crystal	theory	valence band step from FeP2 to MgB9N [eV]
rhombohedral MgB9N (0001)/orthorhombic FeP2 (001) heterointerface	ML-r²SCAN+rVV10 with HSE06 band edges	-0.15